# Output of a DFT surrogate for real and hypothetical materials (not simulated directly)

Crystal & Space group & System & Theory & Remark & Result \\
\hline
tetragonal Hg$_{2}$TeSe & P$\bar{4}$m2 & - & ML-r2SCAN+rVV10 & - & formation energy -0.19 eV atom⁻¹ \\
a-Ge$_{0.48}$Al$_{0.45}$La$_{0.07}$O$_{x}$ & - & - & an ML model of a learned potential & - & ρ 3.57 g cm⁻³ \\
monoclinic Ag$_{24}$As$_{7}$PS$_{32}$ & Cm & paired As-on-S and S-on-As antisites, charge: 0 & ML-DFT-r2SCAN & - & antisite pair formation energy (nearby sites) 1.64 eV \\
rhombohedral ZnIn$_{2}$SnO$_{6}$ & R3 & Zn vacancy diffusion, ion charge: 2, path: the easiest & ML-HSE06 on a learned potential's paths & - & E$_{mig}$ 3.03 eV \\
W(110) on top of Sr$_{2}$TiO$_{4}$(001) & - & - & ML-r2SCAN+rVV10 with HSE06 band edges & - & φ$_{Bn}$ -0.19 eV \\
a-Ge$_{0.58}$Nb$_{0.22}$Si$_{0.2}$O$_{x}$ & - & - & ML-r2SCAN+rVV10 & a learned potential made the glass & ΔE$_{form}$ -2.22 eV atom⁻¹ \\
rhombohedral Y$_{3}$RhTe$_{4}$ & R3m & (21$\bar{3}$1) surface plane & ML-r2SCAN+rVV10 & - & surface formation energy 0.74 J/m² \\
rhombohedral AgMgCl$_{3}$ & R$\bar{3}$ & (02$\bar{2}$1) surface plane & ML-r2SCAN+rVV10 & - & ionization potential (IP) 7.03 eV \\
hexagonal YRh$_{5}$ & P6/mmm & (10$\bar{1}$3) surface plane & ML-DFT-r2SCAN & - & surface formation energy 2.02 J/m² \\
Nb3Te on ZnO(0001) & - & - & ML-r2SCAN with HSE06 band edges & this method failed a lab check & φ$_{Bn}$ -0.56 eV \\
monoclinic SrNi(O$_{2}$)(OH)$_{2}$ & C2/m & - & ML-DFT-r2SCAN & - & compression modulus 70 GPa \\
CaRhO3 & Pnma & (011) surface & ML-DFT-r2SCAN & - & surface formation energy 1.45 J/m² \\
amorphous Zr60Sb40 oxide & - & - & ML-r2SCAN+rVV10 & a learned potential made the glass & ΔE$_{form}$ -2.76 eV atom⁻¹ \\
a-Te$_{0.51}$As$_{0.32}$Se$_{0.17}$ & - & - & ML-r2SCAN+D3 & a learned potential made the glass & energy of formation per atom 0.09 eV atom⁻¹ \\
orthorhombic barium magnesium fluoride (BaMgF$_{4}$) & Cmc2$_{1}$ & H in an interstitial position (H$_{\mathrm{i}}$), in the growth regime where the defect forms most readily & ML-r2SCAN with HSE06 band edges & further charges may be stable & energy of defect formation with the Fermi level at the gap centre 1.15 eV \\
single-layer MoSSe (S side down) supported on Zr(10$\bar{1}$0) & - & - & ML-r2SCAN+rVV10 & - & unrelaxed work of separation W$_{sep}$ 3.75 J/m² \\
Sr2PoO4 & Pbam & - & ML-DFT-r2SCAN & without LO-TO splitting & highest phonon wavenumber at q = 0 (without LO–TO splitting) 522 cm-1 \\
Zn0.75Cd0.25Se0.4375Te0.5625/In0.25Ga0.75P on GaP(001) & - & - & ML-HSE06 + spin-orbit coupling & this method failed a lab check & band offset CBM(second layer) − CBM(first layer) 0.25 eV \\
MoCu on amorphous Al2O3 & - & - & ML-DFT-r2SCAN & a learned potential made the glass; this method failed a lab check & effective work function of the metal on the dielectric 3.99 eV \\
Pb(111) on Nb2C(01−11) (anti-CdI2 structure) & - & - & ML-r2SCAN+rVV10 & this method failed a lab check & reversible work per unit area to separate the interface into two free surfaces 1.91 J/m² \\
orthorhombic YTiZnMo$_{3}$O$_{9}$ & Imma & (001) surface plane & ML-r2SCAN+U+rVV10 & - & ionization potential (IP) 4.26 eV \\
trigonal Rb$_{2}$GdPoTeBr & P3m1 & - & ML-r2SCAN+rVV10 & - & hole effective mass 0.88 mₑ \\
interface of β-In$_{0.25}$Ga$_{1.75}$O$_{3}$ with β-Sc$_{2}$O$_{3}$, strained to β-Al$_{1.5}$In$_{0.5}$O$_{3}$ (001) & - & - & an ML model of a dielectric-dependent hybrid + spin-orbit coupling & this method failed a lab check & band offset VBM(first layer) − VBM(second layer) -0.03 eV \\
Dy2CdGe2 & P4/mbm & (100) surface & ML-DFT-r2SCAN & - & surface formation energy 1.16 J/m² \\